Within ML-DFT-r2SCAN, Zr6Ta8Nb3Ga5 [P-1] is found to have a R(650 nm) of 58.1 %.
Sc6PdP2S3 [C2/m] was studied in ML-DFT-r2SCAN, where its R(650 nm) equals 35.0 %.
Within ML-DFT-r2SCAN, Mg2Ga2O3 [P2/m] is found to have a R(650 nm) of 43.5 %.
LiLaIn5Ir2 [P4/mmm] was studied in ML-DFT-r2SCAN, where its R(650 nm) equals 54.3 %.
Within ML-DFT-r2SCAN, Zr6SiAs2 [P-62m] is found to have a R(650 nm) of 65.3 %.
Within ML-DFT-r2SCAN, Y6PtZn5 [Cmmm] is found to have a R(650 nm) of 49.7 %.
Within ML-DFT-r2SCAN, Mg17Sc4GaAg7Ge7 [P4/mmm] is found to have a R(650 nm) of 57.6 %.
MnRhAu2 [I4/mmm] was studied in ML-DFT-r2SCAN, where its R(650 nm) equals 60.3 %.